ML-r2SCAN+rVV10 predicts that Pu6Te3I2Br4 in R-3m has a formation energy of -1.6 eV/atom.